Machine-learning estimates (not calculations)

crystal & method & remark & static relative permittivity \\
\hline
Si0.45Zr0.31Al0.24O1.28N0.4 glass & ML-r2SCAN meta-GGA & a learned potential made the glass & 11.1 \\
SiO2-P2O5-SrO glass (27 mol% SrO and 22.7 mol% P2O5, balance SiO2) & ML-r2SCAN meta-GGA & a learned potential made the glass & 5.90 \\
Al0.81B0.19O1.23N0.18 glass & ML-r2SCAN meta-GGA & a learned potential made the glass & 7.9 \\
amorphous Ta45Hf29Ti21Fe5 oxide & ML-r2SCAN meta-GGA & a learned potential made the glass & 19.8 \\
In2O3-MgO-Ga2O3-SnO2 glass (33.3 mol% In2O3, 14.8 mol% Ga2O3 and 5.9 mol% SnO2, balance MgO) & ML-r2SCAN meta-GGA & a learned potential made the glass & 13.5 \\
Si0.67B0.19Al0.14O0.92N0.61 glass & ML-r2SCAN meta-GGA & a learned potential made the glass & 5.77 \\
Si0.76Ca0.15Y0.09O0.92N0.59 glass & ML-r2SCAN meta-GGA & a learned potential made the glass & 8.6 \\
TiO2-WO3-SiO2 glass (36 mol% WO3 and 7 mol% SiO2, balance TiO2) & ML-r2SCAN meta-GGA & a learned potential made the glass & 16.9 \\
amorphous Si77Zr15B8 oxynitride with 6% N & ML-r2SCAN meta-GGA & a learned potential made the glass & 5.25 \\
Si0.75N0.25 glass (2.535 g/cc) & ML-r2SCAN meta-GGA & a learned potential made the glass & 15.4 \\
amorphous As34Sn28Zn25Si13 oxide & ML-r2SCAN meta-GGA & a learned potential made the glass & 10.5 \\
S33As28Ba22Se17 glass & ML-r2SCAN meta-GGA & a learned potential made the glass & 13.7 \\
Ta2O5-doped TiO2 glass (18.3 mol% Ta2O5) & ML-r2SCAN meta-GGA & a learned potential made the glass & 26.6 \\
Ta2O5-Bi2O3-TeO2 glass (34.3 mol% Bi2O3 and 14.8 mol% TeO2, balance Ta2O5) & ML-r2SCAN meta-GGA & a learned potential made the glass & 23.7 \\
Bi2O3-TiO2-Ta2O5 glass (23 mol% TiO2 and 8 mol% Ta2O5, balance Bi2O3) & ML-r2SCAN meta-GGA & a learned potential made the glass & 28.2 \\
amorphous Ga61Sb39 oxide & ML-r2SCAN meta-GGA & a learned potential made the glass & 12.8 \\